Estimated by a model fitted to DFT

CsPbF3(110) (Pm-3m) with a Ta2B(101) (I4/mcm) overlayer
functional: ML-estimated r²SCAN+rVV10
remark: this method failed a lab check: work of separation
work per unit area to separate the interface into two free surfaces: 2 J/m2

I4/mcm Co2B(110) on Pn-3m SiC2N4(100)
functional: ML-estimated r²SCAN+rVV10
remark: this method failed a lab check: work of separation
work per unit area to separate the interface into two free surfaces: 1.2 J/m2

YbIn(111) (Pm-3m) with a Pt(110) (Fm-3m) overlayer
functional: ML-estimated r²SCAN+rVV10
work per unit area to separate the interface into two free surfaces: 4 J/m2

WN(10-10) (P-6m2) with a CaAg(010) (Cmcm) overlayer
functional: ML-estimated r²SCAN+rVV10
work per unit area to separate the interface into two free surfaces: 1.8 J/m2

MnPt(101) (P4/mmm) with a TmIn3(111) (Pm-3m) overlayer
functional: ML-estimated r²SCAN+rVV10
work per unit area to separate the interface into two free surfaces: 2.6 J/m2

Ti3AlC2(0001) (P63/mmc) with a ScPt(111) (Pm-3m) overlayer
functional: ML-estimated r²SCAN+rVV10
work per unit area to separate the interface into two free surfaces: 3.6 J/m2

Fm-3m TbTe(100) on P63/mmc MoTe2(0001)
functional: ML-estimated r²SCAN+rVV10
remark: this method failed a lab check: work of separation
work per unit area to separate the interface into two free surfaces: 0.6 J/m2

Hf-terminated HfB2(0001)/Rh(111) interface
functional: ML-estimated r²SCAN+rVV10
remark: this method has passed no lab check, and failed one on pairs that react
reversible work per unit area to separate the interface into two free surfaces: 6.1 J/m2

ThOSe(001) (P4/nmm) with a SrBi2Ta2O9(100) (Cmc21) overlayer
functional: ML-estimated r²SCAN+rVV10
work per unit area to separate the interface into two free surfaces: 0.9 J/m2

PdGa(110) (P213) with an In(110) (I4/mmm) overlayer
functional: ML-estimated r²SCAN+rVV10
work per unit area to separate the interface into two free surfaces: 2.3 J/m2

CaMg2Sb2(0001) (P-3m1) with a SiC2N4(111) (Pn-3m) overlayer
functional: ML-estimated r²SCAN+rVV10
work per unit area to separate the interface into two free surfaces: 1.1 J/m2

SiC(100) (F-43m) with a DyH2(111) (Fm-3m) overlayer
functional: ML-estimated r²SCAN+rVV10
remark: this method failed a lab check: work of separation
work per unit area to separate the interface into two free surfaces: 3.5 J/m2

SiO2(100) (I-42d) with an InBO3(10-14) (R-3c) overlayer
functional: ML-estimated r²SCAN+rVV10
work per unit area to separate the interface into two free surfaces: 2.1 J/m2

HoRh(111) (Pm-3m) with a ZrRh3(111) (Pm-3m) overlayer
functional: ML-estimated r²SCAN+rVV10
work per unit area to separate the interface into two free surfaces: 3.6 J/m2

K2PdCl4(111) (P4/mmm) with a Co2B(101) (I4/mcm) overlayer
functional: ML-estimated r²SCAN+rVV10
remark: this method failed a lab check: work of separation
work per unit area to separate the interface into two free surfaces: 1.2 J/m2

Ccce AuSn4(001) on R-3 CaPtF6(01-12)
functional: ML-estimated r²SCAN+rVV10
remark: this method failed a lab check: work of separation
work per unit area to separate the interface into two free surfaces: 0.7 J/m2

ZrO2(11-1) (P21/c) with an AlN(11-20) (P63mc) overlayer
functional: ML-estimated r²SCAN+rVV10
work per unit area to separate the interface into two free surfaces: 1.7 J/m2

Pm-3m HoTl(110) on I41/amd Mo2N(101)
functional: ML-estimated r²SCAN+rVV10
work per unit area to separate the interface into two free surfaces: 3.5 J/m2

Cs2SnCl6(111) (Fm-3m) with a Pt3Ge2(001) (Pnma) overlayer
functional: ML-estimated r²SCAN+rVV10
remark: this method failed a lab check: work of separation
work per unit area to separate the interface into two free surfaces: 0.3 J/m2

Ba3V2O8(0001) (R-3m) with a Ba2SnO4(001) (I4/mmm) overlayer
functional: ML-estimated r²SCAN+rVV10
work per unit area to separate the interface into two free surfaces: 0.5 J/m2

Nb5Te4(100) (I4/m) with a ZrSi(001) (Cmcm) overlayer
functional: ML-estimated r²SCAN+rVV10
work per unit area to separate the interface into two free surfaces: 1.1 J/m2

P21/m Ta2Se3(10-1) on P-3m1 La2O2S(0001)
functional: ML-estimated r²SCAN+rVV10
remark: this method failed a lab check: work of separation
work per unit area to separate the interface into two free surfaces: 0.7 J/m2

WN(10-12) (P-6m2) with a NiAl(110) (Pm-3m) overlayer
functional: ML-estimated r²SCAN+rVV10
work per unit area to separate the interface into two free surfaces: 3.5 J/m2

Y3TaO7(010) (C2221) with a Gd2Ti2O7(100) (Fd-3m) overlayer
functional: ML-estimated r²SCAN+rVV10
work per unit area to separate the interface into two free surfaces: 1.4 J/m2